Estimates for ideal, clean interfaces

{"compound": "I41/amd TbVO4(100) on R3m InSe(0001)", "method": "ML-estimated r²SCAN+rVV10", "work of separation [J/m²]": 0.28}